Task: estimate the ML-r²SCAN result for Ba3MnZn3In5 in Pmma.
Answer: ω_p 2.9 eV

Task: estimate the ML-r²SCAN result for CaFeSi2 (10-1) in P2_1/m.
Answer: workfunction 2.8 eV